Neural-network predictions for materials that may not exist (not calculations):

At the ML-DFT-r2SCAN level, Au3YB4 (space group Amm2) shows a plasmonic figure of merit −ε′/ε″ at 633 nm of 0.10. At the ML-DFT-r2SCAN level, Ca3Ni2Ge4 (space group C2/m) shows a Poisson's coefficient ν of 0.259. At the ML-DFT-r2SCAN level, Ba2Zn3Si4Ge (space group P-4m2) shows an average sound speed v_avg of 3.08 km/s. According to ML-DFT-r2SCAN, Cr3Si4Ag3Sn3C2S16 (space group R3m) has a highest magnetic moment on any atom of 2.75 Bohr magnetons. At the ML-DFT-r2SCAN level, HfZr (space group Pm-3m) shows a cohesive energy of the solid of 5.93 eV atom⁻¹. According to ML-DFT-r2SCAN, Mg5Ta4GaW10 (space group Cmcm) has a plasmonic figure of merit −ε′/ε″ at 633 nm of 0.06. According to ML-DFT-r2SCAN, Ca4H4BrCl3 (space group P21/c) has a highest long-wavelength LO phonon frequency ωLO of 1185 cm^-1. At the ML-DFT-r2SCAN level, LaCo2Ga (space group R-3m) shows a single-crystal elastic constant C44 of 17.1 GPa. At the ML-DFT-r2SCAN level, YAgSn (space group F-43m) (at 300 K) shows a coherence contribution to lattice thermal conductivity in percent of 1.2. At the ML-DFT-r2SCAN level, AcCoSi (space group P213) shows a ratio of absorption cross-section to particle volume for a small sphere suspended in water at wavelengths of 400 to 700 nm of 15.5 μm²/μm³. According to ML-DFT-r2SCAN, Tb2OSe2 (space group P21/c) has a phonon cutoff frequency of 502 cm^-1. At the ML-DFT-r2SCAN level, Ba5Pt2Zn5 (space group C2/m) shows a Poisson's coefficient ν of 0.312. At the ML-DFT-r2SCAN level, TiRhIn (space group P-62m) shows a resistivity scaling figure of merit ρλ for the best axis of 38.0 ×10⁻¹⁶ Ω m². According to ML-DFT-r2SCAN, Ca2Bi2O5 (space group Pnma) (at 300 K) has a coherence contribution to lattice thermal conductivity in percent of 11.6. At the ML-r²SCAN shifted to the HSE06 gap level, Ce4Si3S12 (space group R3c) shows a double refraction for 589 nm light of 0.0168. According to ML-DFT-r2SCAN, SrAlO(BO3) (space group Ccc2) (at 300 K) has a CV of 1.94 MJ/(m³ K).